F3Ti2O7 (Fmmm, No. 69) was studied in ML-r²SCAN+U, where its transverse elastic wave velocity v_t equals 3.6 km/s.
Within ML-DFT (r2SCAN), Ba8Sr4Ca9 (P-3m1) is found to have a transverse elastic wave velocity v_t of 1.6 km/s.
Within ML-r²SCAN+rVV10, zirconium scandium copper sulfide (Zr3ScCuS8) (R-3m, No. 166) is found to have a transverse elastic wave velocity v_t of 2.6 km/s.
ordered LaSb1.5As1.5Au4 (P4/mmm, No. 123) was studied in ML-DFT (r2SCAN), where its transverse elastic wave velocity v_t equals 1.4 km/s.
Within ML-r²SCAN+U, yttrium indium molybdenum oxide (YInMo2O8) (P-3m1, No. 164) is found to have a transverse elastic wave velocity v_t of 1.9 km/s.
intermetallic Ba2AuBi3 (Pmm2, No. 25) was studied in ML-r²SCAN+rVV10, where its transverse elastic wave velocity v_t equals 1.06 km/s.
gallium arsenide (GaAs2) (P43212, No. 96) was studied in ML-DFT (r2SCAN), where its transverse elastic wave velocity v_t equals 2.7 km/s.
MgSc12Ti36Co24Au3 (P4mm, No. 99) was studied in ML-DFT (r2SCAN), where its transverse elastic wave velocity v_t equals 3.2 km/s.
SrScZrPt2 (I-4m2) was studied in ML-DFT (r2SCAN), where its transverse elastic wave velocity v_t equals 1.8 km/s.
Pd3PtSb2 (P21/m) was studied in ML-DFT (r2SCAN), where its transverse elastic wave velocity v_t equals 1.6 km/s.
intermetallic Ti6VPt (Pm-3, No. 200) was studied in ML-DFT (r2SCAN), where its transverse elastic wave velocity v_t equals 2.7 km/s.
Within ML-DFT (r2SCAN), lanthanum tungsten nitride (LaWN2) (P4/mmm, No. 123) is found to have a transverse elastic wave velocity v_t of 3.4 km/s.
terbium zinc germanide (Tb6Zn2Ge) (Immm, No. 71) was studied in ML-DFT (r2SCAN), where its transverse elastic wave velocity v_t equals 1.9 km/s.
intermetallic TmRuSn (P-62m, No. 189) was studied in ML-DFT (r2SCAN), where its transverse elastic wave velocity v_t equals 2.2 km/s.
scandium zinc indium oxide (ScZn2In3O8) (P-1, No. 2) was studied in ML-DFT (r2SCAN), where its transverse elastic wave velocity v_t equals 3.1 km/s.
intermetallic Sc5BiAu4 (P4/mmm, No. 123) was studied in ML-DFT (r2SCAN), where its transverse elastic wave velocity v_t equals 1.8 km/s.